Machine-learning estimates, not calculations

P-3m1 Co2AlSi2(01-11) on P-6m2 WC(10-11)
functional: ML-predicted r2SCAN+rVV10
separation work: 4.22 J/m^2

Pnma SrH2(100) on F-43m ZnSe(110)
functional: ML-predicted r2SCAN+rVV10
separation work: 1.02 J/m^2